Surrogate-model predictions

{"formula": "rhombohedral Bi2Te2Se(0001)/orthorhombic ZnAs(001) junction", "xc": "surrogate r2SCAN+rVV10", "work of separation W_sep [J/m^2]": 0.3}
{"formula": "orthorhombic ZrGe2(010)/cubic BaO(100) junction", "xc": "surrogate r2SCAN+rVV10", "remark": "this method failed a lab check: work of separation", "work of separation W_sep [J/m^2]": 1.86}
{"formula": "Ta(110)–CoSi2(111) interface", "xc": "surrogate r2SCAN+rVV10", "remark": "this method has passed no lab check, and failed one on pairs that react", "work of separation W_sep [J/m^2]": 4.37}
{"formula": "hexagonal ZrNi3(0001)/cubic NdCd(100) junction", "xc": "surrogate r2SCAN+rVV10", "work of separation W_sep [J/m^2]": 3.14}
{"formula": "I4/mmm MoSi2(101) on P63/mmc NiAs(10-11)", "xc": "surrogate r2SCAN+rVV10", "work of separation W_sep [J/m^2]": 2.65}
{"formula": "cubic TiTc(110)/tetragonal Sn(100) junction", "xc": "surrogate r2SCAN+rVV10", "work of separation W_sep [J/m^2]": 3.29}
{"formula": "Fm-3m PtIn2(110) on I4/mmm SrGa4(112)", "xc": "surrogate r2SCAN+rVV10", "work of separation W_sep [J/m^2]": 1.56}
{"formula": "tetragonal Ta2Si(112)/tetragonal TbPO4(110) junction", "xc": "surrogate r2SCAN+rVV10", "remark": "this method failed a lab check: work of separation", "work of separation W_sep [J/m^2]": 1.63}
{"formula": "Im-3m Na(110) on Im-3m Li(110)", "xc": "surrogate r2SCAN+rVV10", "work of separation W_sep [J/m^2]": 0.66}
{"formula": "orthorhombic MgB4(101)/cubic ZnSe(110) junction", "xc": "surrogate r2SCAN+rVV10", "work of separation W_sep [J/m^2]": 1.18}
{"formula": "cubic ZrB12(110)/rhombohedral NdAlO3(11-20) junction", "xc": "surrogate r2SCAN+rVV10", "remark": "this method failed a lab check: work of separation", "work of separation W_sep [J/m^2]": 2.35}
{"formula": "cubic V3Si(100)/tetragonal AgInTe2(001) junction", "xc": "surrogate r2SCAN+rVV10", "remark": "this method failed a lab check: work of separation", "work of separation W_sep [J/m^2]": 2.44}
{"formula": "cubic NdSe(100)/cubic VRh3(100) junction", "xc": "surrogate r2SCAN+rVV10", "work of separation W_sep [J/m^2]": 2.79}
{"formula": "cubic CoAl(100)/cubic Co2MnGe(100) junction", "xc": "surrogate r2SCAN+rVV10", "work of separation W_sep [J/m^2]": 6.31}
{"formula": "cubic Pt(111)/monoclinic CuAl(001) junction", "xc": "surrogate r2SCAN+rVV10", "work of separation W_sep [J/m^2]": 4.23}
{"formula": "I4/mcm Nb5Si3(110) on R-3c Al2O3(01-12)", "xc": "surrogate r2SCAN+rVV10", "remark": "this method failed a lab check: work of separation", "work of separation W_sep [J/m^2]": 2.35}